These calculated values have been blurred a little, so none is exact.

Going by approximate r²SCAN+rVV10 with HSE06 band edges, the barrier height Φ_Bn for the Cd (0001)–HfO2 (−111) (baddeleyite structure) interface should be 1.84 eV.
In the case of Ti5Si3 deposited on Si (111), with interfacial Ge (remark: this method failed its lab check), the barrier height Φ_Bn from approximate r²SCAN with HSE06 band edges is about 0.03 eV.
If you need the barrier height Φ_Bn for Rh(001) on In2O3(110) (bixbyite structure), approximate r²SCAN+rVV10 with HSE06 band edges gives -0.08 eV.
If approximate r²SCAN+rVV10 with HSE06 band edges is used for the Ga (010)–YTaO4 (010) (M′-fergusonite structure) interface, the resulting barrier height Φ_Bn is 1.1 eV.
Q: What is the approximate r²SCAN with HSE06 band edges barrier height Φ_Bn for HfIr3 deposited on 3C-SiC (110) (remark: this method failed its lab check)? A: about 0.9 eV.
The barrier height Φ_Bn that approximate r²SCAN with HSE06 band edges assigns to Ag deposited on BP (001) (remark: this method failed a lab check: a barrier's change between two contacts on one III–V crystal; this method failed a lab check: a barrier's change between two nitrides or other such compounds on Si or Ge) is about 1.3 eV.
Approximate r²SCAN with HSE06 band edges puts the barrier height Φ_Bn for Ir2P deposited on Ga2AsSb (110) (remark: this method failed its lab check) at about 0.50 eV.
Approximate r²SCAN+rVV10 with HSE06 band edges | P4/nmm ZrS(001) on P21/m V2O5(001) (remark: this method failed a lab check: a barrier's change between two metals on one substrate) | barrier height Φ_Bn | 0.46 eV
At the approximate r²SCAN with HSE06 band edges level, the barrier height Φ_Bn for TiC on ZnTe(110) (remark: this method failed a lab check: a barrier's change between two contacts on one III–V crystal; this method failed a lab check: a barrier's change between two nitrides or other such compounds on Si or Ge) is 1.09 eV.
The approximate r²SCAN with HSE06 band edges barrier height Φ_Bn for YIr2 deposited on 6H-SiC (0001) (remark: this method failed its lab check) is about 1.0 eV.
In approximate r²SCAN+rVV10 with HSE06 band edges, the barrier height Φ_Bn associated with Pm-3m CuAu3(110) on P63cm YInO3(11-20) (remark: this method failed a lab check: a barrier's change between two metals on one substrate) is 0.72 eV.
The approximate r²SCAN+rVV10 with HSE06 band edges prediction for the barrier height Φ_Bn of the Ir (111)–ZnWO4 (010) (wolframite structure) interface is 0.61 eV.
Question: For Zr2Si deposited on Si (111), with interfacial La (remark: this method failed its lab check), what is the barrier height Φ_Bn in approximate r²SCAN with HSE06 band edges? Answer: 0.1 eV.
Based on approximate r²SCAN with HSE06 band edges, the barrier height Φ_Bn for Lu deposited on AlGaAs2 (001) (remark: this method failed a lab check: a barrier's change between two contacts on one III–V crystal; this method failed a lab check: a barrier's change between two nitrides or other such compounds on Si or Ge) is estimated at 0.69 eV.
Based on approximate r²SCAN+rVV10 with HSE06 band edges, the barrier height Φ_Bn for the NiAl (110)–CaO (001) (rock salt structure) interface is estimated at about 2.08 eV.
The barrier height Φ_Bn obtained with approximate r²SCAN with HSE06 band edges for WNi4 deposited on SiGe (100) (remark: this method failed its lab check) is about 0.6 eV.
